{"formula": "SiAsTe3", "sg": "R-3", "case": "interstitial Se, in the growth that favours it most", "xc": "ML-r2SCAN+rVV10 with HSE06 band edges", "remark": "further charges may be stable", "formation energy with Fermi level in mid gap [eV]": 1.44}
{"formula": "Cu2CdGeSe2S2", "sg": "Pmn21", "case": "S on Se's site, in the growth that favours it most", "xc": "ML-r2SCAN with HSE06 band edges", "remark": "further charges may be stable", "formation energy with Fermi level in mid gap [eV]": 0.01}
{"formula": "Sn2Mg2AsN3", "sg": "C2, #5", "case": "v_N, in the growth that favours it most", "xc": "ML-r2SCAN with HSE06 band edges", "remark": "further charges may be stable", "formation energy with Fermi level in mid gap [eV]": 0.99}
{"formula": "F1 Mo1 O4 Tm1", "sg": "#12", "case": "lead-for-thulium substitution, in the growth environment that most promotes this defect", "xc": "ML-r2SCAN with HSE06 band edges", "remark": "further charges may be stable", "formation energy with Fermi level in mid gap [eV]": 1.10}
{"formula": "HfNa2Si2O7", "sg": "P-1, #2", "case": "Sm_Na, in the growth that favours it most", "xc": "ML-r2SCAN with HSE06 band edges", "remark": "further charges may be stable", "formation energy with Fermi level in mid gap [eV]": -0.58}
{"formula": "SnGa4O8", "sg": "C2/m, #12", "case": "Al_i", "xc": "an ML model of the study of a defect (r2SCAN, against HSE06's band edges)", "remark": "further charges may be stable", "defect's formation energy in mid-gap, under the growth that favours it [eV]": -0.16}
{"formula": "ordered Mg0.5Zn0.5Se", "sg": "Pmn2_1, #31", "case": "Al_Zn, in the growth that favours it most", "xc": "ML-r2SCAN+rVV10 with HSE06 band edges", "remark": "further charges may be stable", "formation energy with Fermi level in mid gap [eV]": -0.35}
{"formula": "AlAuBe2Te4", "sg": "I-42m, #121", "case": "H_i", "xc": "an ML model of the study of a defect (r2SCAN, against HSE06's band edges)", "remark": "further charges may be stable", "defect's formation energy in mid-gap, under the growth that favours it [eV]": 1.46}
{"formula": "As2ScBSe4", "sg": "C2/c, #15", "case": "v_As, in the growth that favours it most", "xc": "ML-r2SCAN with HSE06 band edges", "remark": "further charges may be stable", "formation energy with Fermi level in mid gap [eV]": 1.07}
{"formula": "Al7BN8", "sg": "Cm", "case": "Si on B's site, in the growth that favours it most", "xc": "ML-r2SCAN with HSE06 band edges", "remark": "further charges may be stable", "formation energy with Fermi level in mid gap [eV]": -1.11}
{"formula": "VBa2N3", "sg": "C2, #5", "case": "Ba_i, in the growth that favours it most", "xc": "ML-r2SCAN with HSE06 band edges", "remark": "further charges may be stable", "formation energy with Fermi level in mid gap [eV]": 2.33}
{"formula": "Zn2Cd3Se5", "sg": "I-4m2", "case": "Li on Zn's site", "xc": "an ML model of the study of a defect (r2SCAN+rVV10, against HSE06's band edges, with one trapped carrier's self-interaction removed)", "remark": "further charges may be stable", "defect's formation energy in mid-gap, under the growth that favours it [eV]": 0.15}
{"formula": "RuTe2", "sg": "Pnnm, #58", "case": "v_Te, in the growth that favours it most", "xc": "ML-r2SCAN with HSE06 band edges", "remark": "further charges may be stable", "formation energy with Fermi level in mid gap [eV]": 3.04}
{"formula": "Dy2 O1 S2", "sg": "#14", "case": "cobalt-for-dysprosium substitution, in the growth environment that most promotes this defect", "xc": "ML-r2SCAN with HSE06 band edges", "remark": "further charges may be stable", "formation energy with Fermi level in mid gap [eV]": 1.49}
{"formula": "Ba3Sb2P4", "sg": "P2_1/c, #14", "case": "Sn_Ba, in the growth that favours it most", "xc": "ML-r2SCAN+rVV10 with HSE06 band edges", "remark": "further charges may be stable", "formation energy with Fermi level in mid gap [eV]": 0.90}
{"formula": "CdP2", "sg": "P43212", "case": "In on Cd's site", "xc": "an ML model of the study of a defect (r2SCAN, against HSE06's band edges)", "remark": "further charges may be stable", "defect's formation energy in mid-gap, under the growth that favours it [eV]": 0.35}